crystal, symmetry, functional, interband ε2 (1.5 eV)
AlRh5, #87, ML-DFT (r2SCAN), 55.6
Al2Rh2Sr, #139, ML-DFT (r2SCAN), 24.4
ZnRh7, #225, ML-DFT (r2SCAN), 37.0
RhSc2N, #194, ML-DFT (r2SCAN), 18.2
Sb6IrIn2, P-62m, ML-DFT (r2SCAN), 36.2
YSe, P63/mmc, ML-DFT (r2SCAN), 16.1
RhNiSc, #38, ML-DFT (r2SCAN), 36.7
AlAg2Zn, Cm, ML-DFT (r2SCAN), 21.8
In5Ta2, #11, ML-DFT (r2SCAN), 29.2
Hf3Si2Mn, #123, ML-DFT (r2SCAN), 25.0
Ti4AgBi, Cmmm, ML-DFT (r2SCAN), 27.9
Cu9FeMg3Si5, #189, ML-DFT (r2SCAN), 30.9
Pd14FeMg3S13, #65, ML-DFT (r2SCAN), 16.8
B2 CdEr, -, ML-DFT (r2SCAN), 21.7
Be17Ru2, #187, ML-DFT (r2SCAN), 23.1
Mn3GeC, #11, ML-DFT (r2SCAN), 26.3